Calculated results with some random noise added

Task: estimate the approximate HSE result for a N substitutional on O paired with a N substitutional on O in hexagonal La$_{2}$O$_{3}$ [P$\bar{3}$m1, trigonal] (remark: a level of N_O–N_O may be missing).
Answer: (2+/2−) level relative to the valence band maximum 3.06 eV

Q: What does approximate HSE give for a N substitutional on P paired with an O substitutional on P in zincblende InP?
A: The binding energy E$_{b}$ (neutral pair from neutral constituents, isolated defects minus complex) is 0.46 eV.

Task: estimate the approximate HSE result for Al on Y's site next to Al on Y's site in cubic Y2O3 [Ia-3].
Answer: binding energy E$_{b}$ (Al$_\text{Y}$[−] + Al$_\text{Y}$[0] -> (Al$_\text{Y}$-Al$_\text{Y}$)[−], isolated defects minus complex) 1.02 eV

Task: estimate the approximate HSE result for In on Si's site next to N on Si's site in diamond cubic Si [Fd-3m] (remark: at or just beyond a band edge in HSE06).
Answer: (0/−) level's depth below the conduction band minimum 0.11 eV